Predictions of a model fitted to DFT for known or invented materials

formula, symmetry, case, functional, change in total magnetic moment [μB]
Cu3Hf2, P4/nmm, "neutral Hf vacancy, Hf-rich conditions", ML-r2SCAN meta-GGA, 0.01
ThMgS3, Pnma, "neutral Th vacancy, Th-rich conditions", ML-r2SCAN meta-GGA, 0.07